Task: estimate the ML-r2SCAN with HSE06's shift result for melt-quenched amorphous Zr₂₁.₈La₇.₆Hf₃.₈Si₁.₄O₆₅.₄ (remark: a learned potential made the glass; this method failed a lab check).
Answer: predicted Tauc gap 5.23 eV

Q: What does ML-r2SCAN with HSE06's shift give for melt-quenched amorphous AsTeSe (atomic ratio As:Te:Se = 11:26:63) (remark: a learned potential made the glass; this method failed a lab check)?
A: The predicted Tauc gap is 0.98 eV.

Q: What does ML-r2SCAN with HSE06's shift give for melt-quenched amorphous ZnTeSe (atomic ratio Zn:Te:Se = 30:22:48) (remark: a learned potential made the glass; this method failed a lab check)?
A: The predicted Tauc gap is 1.16 eV.

Task: estimate the ML-r2SCAN with HSE06's shift result for amorphous B30Pt27W26Si17 oxide (remark: a learned potential made the glass; this method failed a lab check).
Answer: predicted Tauc gap 4.02 eV

Q: What does ML-r2SCAN with HSE06's shift give for melt-quenched amorphous Zn₂₉.₄W₆.₉Si₄.₅O₅₉.₂ (remark: a learned potential made the glass; this method failed a lab check)?
A: The predicted Tauc gap is 3.76 eV.

Q: What does ML-r2SCAN with HSE06's shift give for amorphous As35Te24S16Se25 (remark: a learned potential made the glass; this method failed a lab check)?
A: The predicted Tauc gap is 1.14 eV.

Task: estimate the ML-r2SCAN with HSE06's shift result for melt-quenched amorphous AsTe (atomic ratio As:Te = 21:79) (remark: a learned potential made the glass; this method failed a lab check).
Answer: predicted Tauc gap 0.59 eV

Task: estimate the ML-r2SCAN with HSE06's shift result for amorphous Si81Nb19 oxynitride with 47% N (remark: a learned potential made the glass; this method failed a lab check).
Answer: predicted Tauc gap 3.43 eV